A fitted model's guesses for materials that may not exist (not calculations).

| Compound | Symmetry | Case | Functional | Remark | (+/0) CTL above the VBM [eV] |
|---|---|---|---|---|---|
| tetragonal titanium platinum gallium antimonide (Ti₂Pt₂GaSb) | I-42d, No. 122 | selenium-on-antimony substitution (SeSb) | ML-r2SCAN with HSE06 band edges | further charges may be stable | 1.31 |
| monoclinic Be₂Sn₂AsP₃ | C2, No. 5 | tin monovacancy (VSn) | ML-HSE06 | further charges may be stable | 0.24 |